ML-r²SCAN with HSE06 band edges gives a Hg vacancy (V_Hg) in HgZnS2 (space group Pmn2_1) (Δμ at the growth limit of lowest defect ΔHf) (remark: further charges may be stable) a formation energy with the Fermi level at midgap of 1.32 eV.